Rough figures, taken from calculations and perturbed at random.

The approximate r2SCAN+rVV10 with HSE06 band edges value of the hole barrier for the cubic YPt3(111)/cubic SrCl2(111) interface (remark: this method failed a lab check: a barrier's change between two metals on one substrate) is 4.2 eV.
Applied to the hexagonal CuS(0001)/cubic CdTe(110) interface (remark: this method failed a lab check: a barrier's change between two metals on one substrate), approximate r2SCAN+rVV10 with HSE06 band edges gives the hole barrier as about 0.32 eV.
For P4/mbm Hf3Ge2(100) on Fm-3m RbBr(110) (remark: this method failed a lab check: a barrier's change between two metals on one substrate), approximate r2SCAN+rVV10 with HSE06 band edges gives the hole barrier as 5.0 eV.
Going by approximate r2SCAN with HSE06 band edges, the hole barrier for Zr on an In2AsP(110) substrate (remark: this method failed a lab check: a barrier's change between two contacts on one III–V crystal; this method failed a lab check: a barrier's change between two nitrides or other such compounds on Si or Ge) should be about 1.11 eV.
For ErGa3 on an AlGaN2(0001) substrate (remark: this method failed its lab check; 4f levels left out), we find the approximate r2SCAN with HSE06 band edges hole barrier to be about 3.14 eV.
The short answer is that the approximate r2SCAN with HSE06 band edges hole barrier for Au2Bi on a 6H-SiC(000-1) substrate (remark: this method failed its lab check) is about 1.99 eV.
Q: What is the approximate r2SCAN with HSE06 band edges hole barrier for Pd on an AlGaN2(0001) substrate (remark: this method failed its lab check)? A: about 1.7 eV.
Estimated hole barrier for the hexagonal NbN(10-10)/cubic MgAl2O4(100) interface (remark: this method failed a lab check: a barrier's change between two metals on one substrate) (approximate r2SCAN+rVV10 with HSE06 band edges): 3.10 eV.
Property: hole barrier; system: the cubic SmRh(110)/hexagonal GaN(10-10) interface (remark: this method failed a lab check: a barrier's change between two metals on one substrate; 4f levels left out); approximate r2SCAN+rVV10 with HSE06 band edges value: about 2.15 eV.
Result for a RuZr gate on HfO2 (remark: a learned potential made the glass; doubtful), approximate r2SCAN with HSE06 band edges level, hole barrier: 4.21 eV.
Approximate r2SCAN with hybrid band edges hole barrier for a Hf2Y2O7/4H-SiC gate stack (remark: a learned potential made the glass): 2.62 eV.
Modelling a Nb3Rh gate on SiO2 (remark: a learned potential made the glass; doubtful) with approximate r2SCAN with HSE06 band edges, one finds that the hole barrier is 5.88 eV.
Approximate r2SCAN+rVV10 with HSE06 band edges hole barrier for monolayer arsenene on Pd(111) (remark: this method failed a lab check: a barrier's change between two contacts, against spectra): about 1.28 eV.
